Estimated by a model fitted to DFT

Task: estimate the estimated r2SCAN+rVV10 result for Au(100)/ZrMo2O8(001) (remark: this method failed a lab check: work of separation).
Answer: work of separation per unit area 0.5 J m-2

Q: What does estimated r2SCAN+rVV10 give for Zr(0001)/Sr(0001)?
A: The work of separation per unit area is 1.8 J m-2.